Estimates, from a fitted model

For each compound: ML-estimated electron work function [electron-volts]; ML-estimated volume per atom [Å³/atom]; ML-estimated melting point [K]; ML-estimated formation enthalpy [eV/atom]; ML-estimated thermal conductivity [W/(m K)]
Sr3As2 | 2.79 32.3 1800 -1.2 1.51
Ba12Gd6Se19S2 | 3.55 30.7 1800 -2.3 0.90
KAl2 (P6/mmm, hexagonal) | 2.48 26.5 920 -0.04 25.2
La0.9Ni0.1B5.86 | 2.97 10.10 2900 -0.51 80
Ca3Ge0.26Pb0.74N (Pm-3m, cubic) | 3.05 23.4 1600 -0.9 2.05
Y3V7Os (C2221) | 3.41 18.01 1500 -0.08 3.56
NaFeP | 2.67 16.54 1300 -0.54 8.0
MgFe2Sb2O7 | 4.99 11.94 1400 -1.8 3.21
SnP2S4 | 4.93 22.9 700 -0.29 1.43
Y0.7Zr0.3 (P63/mmc, hexagonal) | 3.18 29.7 1600 -0.07 7.9
SbS | 5.03 25.5 870 -0.27 1.44
ZrSe14 | 5.12 27.5 640 -0.25 0.85